| Compound | Symmetry | Case | Theory | Remark | Result |
|---|---|---|---|---|---|
| BaMo6O11 | Cmcm | - | ML-r²SCAN+U | - | B0 182 GPa |
| MoSi2(001) on top of HfTe2(0001) | - | - | ML-r²SCAN+rVV10 | this method failed a lab check | work per unit area to separate the interface into two free surfaces 0.57 J/m2 |
| triclinic F8 Ga1 Ta1 | P-1 | - | ML-r²SCAN+rVV10 | - | ΔHf -3.29 eV atom⁻¹ |
| TiTe2(0001) on Ba3As2O8(0001) | - | - | ML-r²SCAN+rVV10 with HSE06 band edges | this method failed a lab check | φBn 4.92 eV |
| orthorhombic Al1 Be2 Cu1 Hg1 Te5 | C222 | C interstitial (C_i) | an ML model of the study of a defect (r²SCAN, against HSE06's band edges) | further charges may be stable | formation energy of the defect with the Fermi level at mid-gap, under growth conditions that favour it 3.92 eV |
| KCuPO4 | Cmce | - | ML-HSE06 | - | ε∞ 2.64 |
| Ag3PO4 | P-43n | - | ML-HSE06 | - | ε∞ 3.65 |
| amorphous Sb23Se48Te29 | - | - | an ML model of a learned potential | - | mass density 5.35 g/cm^3 |
| Au5Sn contact on BAs(001) | - | - | ML-r2SCAN | - | interfacial energy 0.33 J/m2 |
| interface of KTaO3 with PbTixGe1−xO3 (x = 0.75), strained to NdScO3 (001) | - | - | an ML model of a dielectric-dependent hybrid + spin-orbit coupling | this method failed a lab check | valence band offset ΔEv (positive if lower in PbTi0.75Ge0.25O3) -1.01 eV |
| interface of GaAs with InxAl1−xP (x = 0.75), strained to GaAs0.9375Sb0.0625 (001) | - | - | ML-HSE06 + spin-orbit coupling | this method failed a lab check | conduction band offset ΔEc (positive if lower in GaAs) 0.23 eV |
| tetragonal Cu3 Ga3 La4 Pd2 | I4 | - | ML-r2SCAN | - | estimated band gap Eg 0.00 eV |
| hexagonal Ba32 Os1 Ru7 Si8 | P-62m | - | ML-r2SCAN | - | plasma energy 1.02 eV |
| orthorhombic Ag1 N1 Sn1 Y4 | Pmmn | - | ML-LDA | - | elastic shear modulus 45.3 GPa |
| CsSc2ThAsTe3 | R3m | (0001) surface | ML-r2SCAN | - | surface formation energy 0.31 J/m2 |
| amorphous Te40Al36Hf24 oxide | - | - | ML-r²SCAN+rVV10 | a learned potential made the glass | formation energy per atom (E_form) -2.44 eV atom⁻¹ |
| film of crystalline Ni3Al on amorphous Al2O3, with 2 O/nm² at the interface | - | - | ML-r2SCAN | a learned potential made the glass | rigid work of separation 2.05 J/m2 |
| orthorhombic Au1 Ca1 Sb1 | Pnma | - | ML-r²SCAN+rVV10 | - | ΔHf -0.87 eV atom⁻¹ |
| Ta9VO25 | I-4 | - | ML-r²SCAN+U+rVV10 | - | ΔHf -3.11 eV atom⁻¹ |
| trigonal Cr1 O6 Sb1 Sn1 | P-31c | migration of the O interstitial, ion charge: -2, path: the easiest | ML-HSE06 on a learned potential's paths | - | diffusion energy barrier 1.35 eV |
| P63/mmc Tc(0001) on P4/nmm SnO(001), fit 2 | - | - | ML-r²SCAN+rVV10 with HSE06 band edges | this method failed a lab check | φBn -0.16 eV |
| orthorhombic As2 Ca2 O9 Pb2 Pt1 (010) surface | Pbam | - | ML-r2SCAN | - | surface formation energy 0.57 J/m2 |
| film of AlOs on amorphous Al2O3, with 4.5 O/nm² at the interface | - | - | ML-r2SCAN | a learned potential made the glass | rigid work of separation 2.62 J/m2 |
| interface of AlxGa1−xAs (x = 0.375) with Zn0.125Cd0.4375Mg0.4375S, strained to GaAs (001) | - | - | ML-HSE06 + spin-orbit coupling | this method failed a lab check | conduction band offset ΔEc (positive if lower in Al0.375Ga0.625As) -0.48 eV |
| orthorhombic Al6 O14 Ra5 | Cmc21 | - | ML-DD-RSH-CAM with spin-orbit coupling | - | estimated band gap Eg 6.64 eV |
| amorphous Sb72Ge3S25 | - | - | ML-r²SCAN with HSE06's shift | a learned potential made the glass; this method failed a lab check | estimated Tauc band gap 0.32 eV |
| Pm-3m TlCl(110) on R-3 NiTiO3(0001) | - | - | ML-r²SCAN+rVV10 with HSE06 band edges | - | valence band offset ΔEv (positive if lower in NiTiO3) 0.79 eV |
| monoclinic Cl1 Cu1 H3 O3 Zn1 | P21/m | - | ML-r²SCAN+rVV10 | - | B0 48.6 GPa |
| bilayer ScOCl | - | - | ML-r²SCAN+rVV10 | this method failed a lab check | energy per unit area required to separate the layers 0.209 J/m2 |
| orthorhombic At1 Au4 Cl3 | Cmm2 | - | ML-HSE06 | - | ε∞ 5.08 |
| amorphous Al49Si25Ta23Ti3 oxide | - | - | ML-r2SCAN | a learned potential made the glass | estimated band gap Eg including band-tail states 3.60 eV |
| tetragonal barium triselenide | P-421m | Se-site Br (Br_Se) | ML-HSE06 | further charges may be stable | charge-state transition level (1+/0) referenced to the VBM 0.80 eV |